# Approximate values from a learned model for materials that may not exist

When Ru(0001)/monolayer PtTe2 is calculated with ML-r2SCAN+rVV10, the unrelaxed work of separation is 1.9 J/m².
We ran ML-r²SCAN on WZn4 in I4/m, #87 and found that its plasma frequency is 4.2 eV.
We ran ML-HSE06 on Ag3SF in R3, #146 and found that its predicted band gap is 1.4 eV.
We ran ML-r2SCAN+rVV10 on RbCa3Cl7 in C2/m and found that its hole mass is 5 m_e.
When the Al0.75Ga0.25As0.625Sb0.375/GaAs0.75P0.25 interface grown on GaAs(001) is calculated with ML-HSE06+SOC (remark: this method failed a lab check), the electron barrier from the first layer into the second is 0.0 eV.
We ran ML-r2SCAN+rVV10 with HSE06 band edges on P-4m2 AlInP2(100) [zincblende (110)] on P-3m1 CaMg2Sb2(10-11) and found that its valence offset (film less substrate) is -0.8 eV.
When Li2U5I14Cl6 in Pn-3, #201 is calculated with ML-r2SCAN+rVV10, the mean electron mass is 11 electron masses.
We ran ML-r2SCAN+rVV10 with HSE06 band edges on tetragonal Pt2Si(112) deposited on tetragonal TeO2(101) (remark: this method failed a lab check) and found that its electron barrier is 1.8 eV.
When Mg vacancy in MgZn2O3 in P21/c is calculated with ML-r2SCAN with HSE06 band edges (remark: further charges may be stable), the transition level above valence band (+1/0) is 0.7 eV.
When an ordered K0.25Rb0.75LuO2(10-14) slab in R-3m, #166 is calculated with ML-r²SCAN, the surface energy is 0.7 J/m².
We ran ML-r2SCAN+rVV10 on Hf(0001) bonded to GaPO4(01−12) (berlinite type) (remark: this method failed a lab check) and found that its work of separation is 2.8 J/m².
When Ba8Ga2Ge in C2/m, #12 is calculated with ML-r²SCAN, the predicted band gap is 0.0 eV.
We ran ML-r2SCAN+rVV10 on a-SiO2-Al2O3-CaO (molar ratio 64.2:21.2:14.5) (remark: a learned potential made the glass) and found that its Young's modulus is 80 GPa.
When interstitial strontium (Sr(i)) diffusion in Sr2Pb3O5 in I2_12_12_1, #24 (ion charge: 2, path: the easiest) is calculated with ML-r2SCAN on a learned potential's paths, the migration barrier is 0.5 eV.
When CsW2Cl7 in P2_1/m, #11 (at 300 K) is calculated with ML-r2SCAN+U+rVV10, the isotopically pure lattice thermal conductivity is 0.6 W/(m K).
We ran ML-r²SCAN on Mg2W3O8 in Cm and found that its bulk modulus is 165 GPa.
When La2HPO2 in Imm2 is calculated with ML-r²SCAN, the energy of formation is -2.5 eV per atom.
We ran ML-r²SCAN on ScGaS3 in P61 and found that its bulk modulus is 39 GPa.
When monoclinic MoTe2(001) deposited on PbFCl-type LaSF(001), coincidence cell 2 is calculated with ML-r2SCAN+rVV10 with HSE06 band edges (remark: this method failed a lab check), the electron barrier is 0.3 eV.
When P-31m SrSb2O6(11-20) on Fd-3m La2Zr2O7(110), fit 2 is calculated with ML-r2SCAN+rVV10 with HSE06 band edges, the valence offset (film less substrate) is -1.1 eV.
We ran ML-r²SCAN on YThF7 in P2_1, #4 and found that its static permittivity is 10.
We ran ML-r²SCAN on Au8Co in I4/mmm and found that its energy of formation is 0.1 eV per atom.
We ran an ML model of a learned potential on amorphous Al52Mg33Ta15 oxide and found that its density is 4.1 g/cm³.
We ran ML-r2SCAN+rVV10 on In2Cu2SnO6 in P2/c, #13 and found that its energy of formation is -1.5 eV per atom.
When LiBi2As2S4 in P-3m1, #164 is calculated with ML-r²SCAN, the predicted band gap is 0.1 eV.
We ran ML-HSE06 on amorphous Si50Ta37Y13 oxide (remark: a learned potential made the glass) and found that its predicted gap with tail states is 5.1 eV.
When the nitrogen self-interstitial in Cs12Re4C3N9 in P3_121, #152 is calculated with ML-r2SCAN with HSE06 band edges (remark: further charges may be stable), the transition level above valence band (+1/0) is 0.4 eV.
We ran ML-r2SCAN with HSE06 band edges on Mg on Cu's site in Cu2GaAlSe2S2 in C2 (remark: further charges may be stable) and found that its transition level above valence band (+1/0) is 2.1 eV.
We ran ML-r2SCAN on a learned potential's paths on interstitial hafnium (Hf(i)) diffusion in ScHf2Al3 in Imma, #74 (path: the easiest) and found that its migration barrier is 0.5 eV.
We ran ML-r2SCAN+rVV10 on TiAs2OsS2 in Cm, #8 and found that its energy of formation is -0.8 eV per atom.
When CaNbO4 in P-1 is calculated with ML-HSE06, the electronic permittivity is 3.6.
We ran ML-r2SCAN+rVV10 on a Cu3BeSe4(103) slab in I-42m, #121 and found that its surface energy is 0.7 J/m².